- PbI₂ monolayer in contact with TiTe₂: ML-r2SCAN+rVV10 with HSE06 band edges (remark: this method failed a lab check) electron injection barrier 0.8 eV